compound & symmetry & method & result \\
\hline
Bi$_8$Cd$_8$Y & No. 194 & ML-r2SCAN+rVV10 & DOS(E$_F$) 0.282 per eV per atom \\
Gd$_2$CaO$_4$ & No. 227 & ML-r2SCAN+U & K 114 GPa \\